Estimates for ideal, clean interfaces

Within estimated r2SCAN+rVV10, the nickel(111)/lithiophosphate-type lithium phosphate (010) interface (remark: this method failed a lab check: a work of adhesion's change between two substrates) is found to have a work of separation of 0.76 J/m².
Pnma La2TiO5(001) on I-42d CuInS2(110) was studied in estimated r2SCAN+rVV10, where its work of separation equals 1.29 J/m².
the Al3Sc(111)/anti-CdI2-type diniobium carbide (0001) interface was studied in estimated r2SCAN+rVV10 (remark: this method has passed no lab check, and failed one on pairs that react), where its work of separation equals 3.86 J/m².
Within estimated r2SCAN+rVV10, the ruthenium(10-11) (P6_3/mmc)/TbMg(111) (Pm-3m) interface is found to have a work of separation of 3.74 J/m².